Surrogate-model predictions

| crystal | theory | remark | work of separation [J/m²] |
|---|---|---|---|
| Fm-3m KCl(110) on Fm-3m KH(110) | ML-predicted r2SCAN+rVV10 | - | 0.29 |
| cubic ZrC(100) with an orthorhombic CrB(010) overlayer | ML-predicted r2SCAN+rVV10 | - | 3.68 |
| I4/mcm Hf2Si(101) on Im-3m Ta(100) | ML-predicted r2SCAN+rVV10 | - | 4.22 |
| R-3c Ti2O3(0001) on Fm-3m Au(111) | ML-predicted r2SCAN+rVV10 | - | 2.32 |
| tetragonal Cu2ZnGeS4(001) with a rock-salt TbAs(100) overlayer | ML-predicted r2SCAN+rVV10 | this method failed a lab check: work of separation | 0.88 |
| antiperovskite Ti3InN(100) with a β-MoTe2(001) overlayer | ML-predicted r2SCAN+rVV10 | - | 1.28 |
| hexagonal YGa2(11-20) with a tetragonal CuAu(001) overlayer | ML-predicted r2SCAN+rVV10 | - | 3 |
| trigonal MgCl2(0001) with a cubic BP(111)B overlayer | ML-predicted r2SCAN+rVV10 | - | 0.2 |
| P63mc Ru7B3(0001) on Cmce Ga(001) | ML-predicted r2SCAN+rVV10 | - | 4.04 |
| trigonal Ti2O(10-10) with a cubic SrMg(100) overlayer | ML-predicted r2SCAN+rVV10 | - | 2.39 |
| hexagonal CaIn2P2(0001) with a monoclinic Pt6Si5(001) overlayer | ML-predicted r2SCAN+rVV10 | this method failed a lab check: work of separation | 2.39 |
| cubic Ca3SnO(110) with a monoclinic As2Se3(010) overlayer | ML-predicted r2SCAN+rVV10 | - | 1.35 |
| cubic BaF2(111) with a cubic YB6(111) overlayer | ML-predicted r2SCAN+rVV10 | this method failed a lab check: work of separation | 0.72 |
| hexagonal SrCuAs(10-10) with a tetragonal BiOF(001) overlayer | ML-predicted r2SCAN+rVV10 | - | 0.58 |
| Im-3m K(110) on P63/mmc InSe(0001) | ML-predicted r2SCAN+rVV10 | this method failed a lab check: work of separation | 0.65 |
| tetragonal Y2BiO2(103) with a trigonal Ag2F(01-11) overlayer | ML-predicted r2SCAN+rVV10 | - | 1.79 |
| cubic RbBr(100) with an α-MoGe2(101) overlayer | ML-predicted r2SCAN+rVV10 | this method failed a lab check: work of separation | 0.51 |
| Fm-3m BaO(100) on Cmc21 Bi2SiO5(110) | ML-predicted r2SCAN+rVV10 | - | 1.01 |
| cubic Co2MnGa(100) with a tetragonal Cr5B3(101) overlayer | ML-predicted r2SCAN+rVV10 | - | 5.65 |
| Pm-3m MgAg(100) on P63/mmc Hf(0001) | ML-predicted r2SCAN+rVV10 | - | 2.78 |
| P4/mmm Sr2Nb5O9(001) on P3121 Te(10-10) | ML-predicted r2SCAN+rVV10 | this method failed a lab check: work of separation | 1.03 |
| Pm-3m VIr3(111) on C2/m Nb6C5(021) | ML-predicted r2SCAN+rVV10 | - | 4.03 |
| rhombohedral RbTmS2(0001) with a cubic Mo3Ga(110) overlayer | ML-predicted r2SCAN+rVV10 | this method failed a lab check: work of separation | 0.5 |
| cubic ZrRu(111) with a cubic LaRu2(111) overlayer | ML-predicted r2SCAN+rVV10 | - | 3.53 |